Surrogate-model predictions

Si-I, palladium-tin pair (PdSi–SnSi)
functional: ML-estimated HSE06 hybrid DFT
E_bind for neutral pair from neutral constituents (positive = bound): 0.24 eV

zinc-blende GaAs, lutetium-oxygen pair (LuGa–OAs)
functional: ML-HSE06 hybrid DFT
E_bind for EF at midgap (positive = bound): 0.88 eV

corundum (Al2O3), antimony-titanium pair (SbAl–TiAl)
functional: ML-HSE06 hybrid DFT
E_bind for (Sb_Al-Ti_Al)^{0} formed from Sb_Al^{0} + Ti_Al^{0} (positive = bound): 0.4 eV

baddeleyite-type HfO2, fluorine-niobium pair (FO–NbHf)
functional: ML-predicted HSE06 hybrid DFT
E_bind for (F_O-Nb_Hf)^{+2} formed from F_O^{+1} + Nb_Hf^{+1} (positive = bound): -0.31 eV